Properties predicted by machine learning for possibly hypothetical materials (not first-principles results)

Crystal & Symmetry & System & Method & Remark & Result \\
\hline
O$_{7}$P$_{2}$PbZn & P2$_{1}$/c & - & ML-DFT-r2SCAN & - & static dielectric constant 14.3 \\
Co$_{9}$Pd$_{3}$Sm$_{8}$Y$_{4}$ & C222 & - & ML-DFT-r2SCAN & - & formation energy -0.26 eV/atom \\
Rh2P on GaN(0001) & - & - & ML-r²SCAN with HSE06 band edges & this method failed a lab check & electron barrier 0.89 eV \\
cubic SnTe (100)/orthorhombic Bi$_{2}$TeO$_{6}$ (010) heterojunction & - & - & ML-r²SCAN+rVV10 with HSE06 band edges & - & valence offset (film less substrate) 2.94 eV \\
non-crystalline Te$_{56}$W$_{22}$S$_{22}$ & - & - & ML-r²SCAN with HSE06's shift & a learned potential made the glass; this method failed a lab check & predicted Tauc gap 1.06 eV \\
trigonal BaZnO$_{2}$ (10$\bar{1}$0)/cubic BaSnO$_{3}$ (110) heterojunction, lattice match 3 & - & - & ML-r²SCAN+rVV10 with HSE06 band edges & - & valence offset (film less substrate) 0.98 eV \\
non-crystalline Co$_{76}$N$_{24}$ (density 2.505 g/cm³) & - & - & ML-r²SCAN+rVV10 & a learned potential made the glass & Young's modulus 204 GPa \\
CO$_{4}$Zr$_{3}$ & Cmcm & - & ML-DFT-r2SCAN & - & static dielectric constant 18.4 \\
monolayer GeS on Ir(110) & - & - & ML-r²SCAN+rVV10 with HSE06 band edges & this method failed a lab check & electron barrier 0.91 eV \\
ORh$_{2}$Sb(001) & C2/c & - & ML-r²SCAN+rVV10 & - & surface energy 0.99 J/m2 \\
GaO$_{6}$Sr$_{2}$Ta & I4/m & Mo-for-Ta substitution & ML-r²SCAN with HSE06 band edges & further charges may be stable & transition level above valence band (+1/0) 3.48 eV \\
amorphous Mg60N40 at 2.327 g/cm³ & - & - & ML-r²SCAN+rVV10 & a learned potential made the glass & Young's modulus 116 GPa \\
CoSi/β-Ga$_{2}$O$_{3}$ (100) Schottky contact & - & - & ML-DFT-r2SCAN & - & interface energy 1.67 J/m² \\
Al$_{3}$Ga$_{3}$O$_{8}$ & P$\bar{1}$ & Mn-for-Ga substitution & ML-DD-RSH-CAM & further charges may be stable & transition level above valence band (0/-1) 3.07 eV \\
pyrochlore La$_{2}$Zr$_{2}$O$_{7}$ (110) grown on rhombohedral SrCN$_{2}$ (01$\bar{1}$2) & - & - & ML-r²SCAN+rVV10 & this method failed a lab check & work of separation 0.79 J/m² \\
monolayer SnS on Re(10-10) & - & - & ML-r²SCAN+rVV10 & - & unrelaxed work of separation 3.11 J/m² \\
AsBO$_{3}$Sr$_{3}$ & P6$_{3}$/mmc & missing B atom, in the growth that favours it most & ML-r²SCAN with HSE06 band edges & further charges may be stable & formation energy with Fermi level in mid gap 4.46 eV \\
Na$_{3}$Nb$_{8}$O$_{22}$Tl & Cc & at 300 K & ML-DFT-r2SCAN & - & isotopically pure lattice thermal conductivity 1.40 W/(m K) \\
VN/CdZnTe$_{2}$ (001) Schottky contact & - & - & ML-DFT-r2SCAN & - & interface energy 0.72 J/m² \\
Al$_{3}$PRu$_{4}$(201) & Pmmm & - & ML-DFT-r2SCAN & - & surface energy 2.29 J/m2 \\
NaAlSe3 & P21/c & Na vacancy, in the growth that favours it most & ML-r²SCAN+rVV10 with HSE06 band edges & further charges may be stable & formation energy with Fermi level in mid gap 0.06 eV \\
HfO$_{5}$SbTl(010) & Pna2$_{1}$ & - & ML-DFT-r2SCAN & - & ionization potential 6.10 eV \\
P-4m2 AlInP2(100) [zincblende (110)] on I-42d CuInS2(110) & - & - & ML-r²SCAN+rVV10 with HSE06 band edges & - & valence offset (film less substrate) -0.03 eV \\
Cd$_{7}$MgO$_{8}$ & P3m1 & interstitial Mg (Mg$_\text{i}$) diffusion, ion charge: 2, path: the easiest & ML-HSE06 on a learned potential's paths & - & migration barrier 1.19 eV \\
AsCuGeSe & Pca2$_{1}$ & - & ML-r²SCAN, quasi-harmonic to first order & - & mean linear thermal expansion at 300 K by r2SCAN 9.7 10⁻⁶/K \\
Ti alloyed with Zr (T = 850 K) & - & - & ML-DFT-r2SCAN & - & free energy of segregation to grain boundaries -0.16 eV \\
TiSc on amorphous ZrO2 & - & - & ML-DFT-r2SCAN & a learned potential made the glass & unrelaxed work of separation 4.97 J/m² \\
CaV4O11 & Cmcm & - & ML-DFT-r2SCAN & - & electronic permittivity 3.85 \\
As$_{2}$Mo$_{4}$Nb$_{2}$Sb(10$\bar{2}$) & P1 & - & ML-DFT-r2SCAN & - & work function 4.15 eV \\
Cu (110)–single-layer HfS$_{2}$ interface & - & - & ML-r²SCAN+rVV10 with HSE06 band edges & this method failed a lab check & electron barrier 0.27 eV \\
AsGaO$_{3}$ & Pc & - & ML-r²SCAN+D4 & - & static dielectric constant 8.3 \\
Sn & Fm$\bar{3}$m & dilute Pt dopant & ML-DFT-r2SCAN & - & heat of solution from its element -0.47 eV \\